Estimates for ideal, clean interfaces

R-3c GaF3(0001) on Pnma BaCu2Se2(001) by surrogate r2SCAN+rVV10 -> work of separation 1.32 J/m²
P63/mmc Pm(0001) on I-42d AgAlTe2(110) by surrogate r2SCAN+rVV10 (remark: this method failed a lab check: work of separation) -> work of separation 1.65 J/m²
Mo(100) (Im-3m) on MnTe(10-10) (P6_3/mmc) by surrogate r2SCAN+rVV10 (remark: this method failed a lab check: work of separation) -> work of separation 2.09 J/m²
ZrSi2(010) (Cmcm) on Tm(10-10) (P6_3/mmc) by surrogate r2SCAN+rVV10 -> work of separation 3.57 J/m²